Machine-learning estimates, not calculations

When a Mg dopant on a Hf site paired with a Re dopant on a Hf site in HfO2 (Pca2_1) is calculated with surrogate DFT-HSE06 (remark: shallow levels aren't counted), the transition level above valence band (0/-1) is 3.07 eV.